hafnium trisulphide [P2_1/m, no. 11], Cl atom occupying a S lattice site; ML-r2SCAN+rVV10 with HSE06 band edges (remark: further charges may be stable); charge-state transition level (+/0) referenced to the VBM 1.88 eV